Predictions of a model fitted to DFT for possibly hypothetical materials (not simulated directly):

Task: estimate the ML-r2SCAN+rVV10 with HSE06 band edges result for a film of hexagonal LaGa2(10-12) on tetragonal AgAuF4(100) (remark: this method failed a lab check).
Answer: Schottky barrier height for electrons 0.73 eV

Task: estimate the ML-r2SCAN+rVV10 with HSE06 band edges result for a film of orthorhombic FeAl3Si2(001) on trigonal Ge2As2Te5(0001) (remark: this method failed a lab check).
Answer: Schottky barrier height for electrons 0.07 eV

Q: What does ML-r2SCAN+rVV10 with HSE06 band edges give for a film of orthorhombic LaRh(010) on orthorhombic TaVO5(100) (remark: this method failed a lab check)?
A: The Schottky barrier height for electrons is 0.08 eV.

Q: What does ML-r2SCAN+rVV10 with HSE06 band edges give for a film of hexagonal Mo2GaC(0001) on monoclinic ZnWO4(110) (remark: this method failed a lab check)?
A: The Schottky barrier height for electrons is 0.63 eV.

Task: estimate the ML-r2SCAN+rVV10 with HSE06 band edges result for Im-3m Ta(110) on I-42d ZnSiAs2(110) (remark: this method failed a lab check).
Answer: Schottky barrier height for electrons 0.79 eV

Task: estimate the ML-r2SCAN+rVV10 with HSE06 band edges result for Pm-3m ScAl3(100) on C2/m BaBiO3(10-1) (remark: this method failed a lab check).
Answer: Schottky barrier height for electrons -0.36 eV

Task: estimate the ML-r2SCAN+rVV10 with HSE06 band edges result for a film of cubic Mo3Ga(110) on mullite-type Bi2Al4O9(010) (remark: this method failed a lab check).
Answer: Schottky barrier height for electrons 1.02 eV

Task: estimate the ML-r2SCAN+rVV10 with HSE06 band edges result for a film of cubic FeRh(110) on cubic ZnSe(100) (remark: this method failed a lab check).
Answer: Schottky barrier height for electrons 1.42 eV